Ti(0001)/tetragonal zirconia-structured ZrO2(101) interface | ML-r²SCAN+rVV10 with HSE06 band edges | electron injection barrier 1.14 eV
TiN(001)/CaTiO3(100) interface | ML-r²SCAN+rVV10 with HSE06 band edges | electron injection barrier 0.07 eV
CoAl(110)/BaO-terminated BaZrO3(001) interface | ML-r²SCAN+rVV10 with HSE06 band edges | electron injection barrier 1.88 eV
Co(0001)/LaScO3(010) interface | ML-r²SCAN+rVV10 with HSE06 band edges | electron injection barrier 3.00 eV
Pt3Sn(111)/Sc2O3(110) interface | ML-r²SCAN+rVV10 with HSE06 band edges | electron injection barrier 2.87 eV
CoAl(110) on BaF2(111) (fluorite structure) | ML-r²SCAN+rVV10 with HSE06 band edges | electron injection barrier 3.04 eV
Au(001) on TiO2-ended BaTiO3(001) (cubic perovskite structure) | ML-r²SCAN+rVV10 with HSE06 band edges | electron injection barrier 0.38 eV
Au(111)/BaWO4(001) interface | ML-r²SCAN+rVV10 with HSE06 band edges | electron injection barrier 2.97 eV